Machine-learning estimates (not simulated directly).

When La_Sr in SrMgP3O2N5 (P21/c) is calculated with ML-r2SCAN with HSE06 band edges (remark: further charges may be stable), the ε(0/+) − Ev is 4.51 eV.
When a (111)-oriented surface of TaV2AsPRu (Pm-3) is calculated with ML-r²SCAN, the work function Φ is 4.24 eV.
We ran ML-r2SCAN+rVV10 with HSE06 band edges on Fd-3m ZnAl2O4(100) on P-4m2 InGaSb2(001) [zincblende (100)] and found that its valence-band edge of ZnAl2O4 above that of InGaSb2 is -4.01 eV.
We ran ML-r2SCAN+rVV10 with HSE06 band edges on Ba2ZnAs2 (010) [Ibam] on a SrCuAs (0001) [P63/mmc] substrate, coincidence cell 3 and found that its valence-band edge of Ba2ZnAs2 above that of SrCuAs is -1.00 eV.
When Al3AsS3 (Cm) is calculated with ML-r²SCAN (remark: without LO-TO splitting), the highest-frequency Γ mode without LO–TO splitting is 503 cm⁻¹.
We ran ML-r2SCAN+rVV10 on BaMg2As2 (10-11) [P-3m1]/Ba3P4 (010) [Fdd2] (remark: this method failed a lab check) and found that its work of interfacial separation is 0.66 J/m2.
When neutral Va_Mg in Mg-Pd-Sn compound MgPd14Sn (P4/mmm) (Mg-rich) is calculated with ML-r²SCAN, the E_form is 3.36 eV.
We ran ML-r2SCAN with HSE06 band edges on Al_Mg in magnesium titanate (R3c) (remark: further charges may be stable) and found that its ε(0/+) − Ev is 4.27 eV.
When Te vacancy diffusion in B3 beryllium telluride (ion charge: -2, path: the easiest) is calculated with ML-HSE06 on a learned potential's paths, the migration energy ΔEm is 2.37 eV.
When the In0.5Al0.3125Ga0.1875As–GaAs1−xSbx (x = 0.375) heterointerface, coherently strained to (001)-oriented InAs is calculated with ML-HSE06 with spin–orbit coupling (remark: this method failed a lab check), the conduction-band edge of GaAs0.625Sb0.375 above that of In0.5Al0.3125Ga0.1875As is -0.03 eV.
We ran ML-r²SCAN on BeHf2As3 (C2/m) and found that its formation energy from the elements is -0.85 eV/atom.
We ran ML-r2SCAN+rVV10 with HSE06 band edges on Re(0001) on CaTiO3(001) (orthorhombic perovskite structure) and found that its Schottky barrier height for electrons is 0.17 eV.